Rough figures, taken from calculations and perturbed at random

monoclinic HfO2, substitutional Ti impurity at the Hf site (Ti_Hf); approximate HSE06; transition level above valence band (0/-1) 3.58 eV
4H-SiC, substitutional Sc impurity at the Si site (Sc_Si); approximate HSE06 (remark: at or just beyond a band edge in HSE06); transition level below conduction band (+1/0) 3.28 eV
beta-Si3N4, complex formed by a substitutional O impurity at the N site and a vacancy on the Si sublattice (O_N–V_Si); approximate HSE06 (remark: the host may rearrange around O_N–v_Si(-1); O_N–v_Si can rearrange into a lower defect); transition level above valence band (-1/-3) 1.99 eV
bixbyite In2O3 (Ia-3), oxygen divacancy (V_O–V_O); approximate HSE06; binding energy (positive if they attract) (v_O(+2) + v_O(+2) → v_O–v_O(+4)) -1.23 eV
wurtzite ZnO (P63mc), complex formed by a substitutional Li impurity at the Zn site and a substitutional N impurity at the O site (Li_Zn–N_O); approximate HSE06 (remark: the host may rearrange around Li_Zn–N_O(+4); a level of Li_Zn(0) may be missing; Li_Zn probably holds its hole too weakly here; the host may rearrange around N_O(+3)); binding energy (positive if they attract) (Li_Zn(0) + N_O(+3) + h⁺ → Li_Zn–N_O(+4)) 2.79 eV
MgO (Fm-3m), complex formed by a substitutional B impurity at the Mg site and a vacancy on the O sublattice (B_Mg–V_O); approximate HSE06 (remark: B_Mg–v_O can rearrange into a lower defect); transition level above valence band (+3/+2) 2.43 eV
molybdenite (MoS2) (P63/mmc), substitutional Re impurity at the Mo site (Re_Mo); approximate HSE06 (remark: the donor level of Re_Mo is probably too deep; at or just beyond a band edge in HSE06); transition level above valence band (0/-1) 1.34 eV
NiSi2 (Fm-3m), diffusion of interstitial N, fluorite-type; approximate r2SCAN (remark: The final single points moved r2SCAN's barrier by +0.14 eV, so it depends on the k-points, or on which electronic state a run finds); migration barrier (in all three dimensions) 0.73 eV